Estimates for ideal, clean interfaces

| compound | theory | remark | result |
|---|---|---|---|
| Mo(110) on Ca(100) | ML-estimated r2SCAN+rVV10 | - | interface separation energy 2.25 J m⁻² |
| Hf(10-11) on PtAs2(100) | ML-estimated r2SCAN+rVV10 | this method failed a lab check: work of separation | interface separation energy 3.69 J m⁻² |
| Ni(001) on Al-ended Ti3AlC2(0001) (312 MAX structure) | ML-estimated r2SCAN+rVV10 | this method has passed no lab check, and failed one on pairs that react | work of interfacial separation per unit area 4.55 J m⁻² |
| Bi2O3(010) on BaZnO2(10-10) | ML-estimated r2SCAN+rVV10 | - | interface separation energy 0.82 J m⁻² |
| Mg(10-11) on fcc Co(100) | ML-estimated r2SCAN+rVV10 | - | interface separation energy 2.89 J m⁻² |
| Ti3O(0001) on CuSe2(101) | ML-estimated r2SCAN+rVV10 | - | interface separation energy 4.37 J m⁻² |
| Fm-3m Yb(100) on Fm-3m Be2C(111) | ML-estimated r2SCAN+rVV10 | this method failed a lab check: work of separation | interface separation energy 0.89 J m⁻² |
| RuO2(110) on CsBr(110) | ML-estimated r2SCAN+rVV10 | this method failed a lab check: work of separation | interface separation energy 0.59 J m⁻² |
| hexagonal La(0001) on AlN(0001)B | ML-estimated r2SCAN+rVV10 | this method failed a lab check: work of separation | interface separation energy 2.53 J m⁻² |
| Fm-3m InTe(100) on Pm-3m FeNi3(111) | ML-estimated r2SCAN+rVV10 | - | interface separation energy 1.92 J m⁻² |
| As(0001) on SrCl2(110) | ML-estimated r2SCAN+rVV10 | this method failed a lab check: work of separation | interface separation energy 0.25 J m⁻² |
| LaTe(100) on SiO2(001) (P41212) | ML-estimated r2SCAN+rVV10 | this method failed a lab check: work of separation | interface separation energy 1.96 J m⁻² |
| R-3m KSmS2(0001) on R-3m Sb2Te2Se(0001) | ML-estimated r2SCAN+rVV10 | - | interface separation energy 0.26 J m⁻² |
| Fm-3m ZrN(100) on C2/c GdNbO4(110) | ML-estimated r2SCAN+rVV10 | this method failed a lab check: work of separation | interface separation energy 1.37 J m⁻² |
| LaSn3(100) on AuSn4(010) | ML-estimated r2SCAN+rVV10 | - | interface separation energy 1.47 J m⁻² |
| monoclinic Al2O3(100) on LaAsTe(001) | ML-estimated r2SCAN+rVV10 | - | interface separation energy 0.45 J m⁻² |